| Crystal | Space group | Functional | Bulk modulus B [GPa] |
|---|---|---|---|
| FeAu4Nb3 | R3 | ML-r2SCAN meta-GGA | 176 |
| SrZr3Zn5CuNi | P-3m1 | ML-r2SCAN meta-GGA | 86 |
| RbAs3Se5 | P2_1/c | ML-r2SCAN+rVV10 | 18.2 |
| Ba2NdReO6 | C2/m | ML-r2SCAN meta-GGA | 140 |
| Mn6FePIr7W | P4/mmm | ML-r2SCAN meta-GGA | 222 |
| TiNb2Mn | I4/mmm | ML-r2SCAN meta-GGA | 169 |
| Ti2NbMn | P4/mmm | ML-r2SCAN meta-GGA | 125 |
| Ti8Te7IrF64 | I-4 | ML-r2SCAN+rVV10 | 20.7 |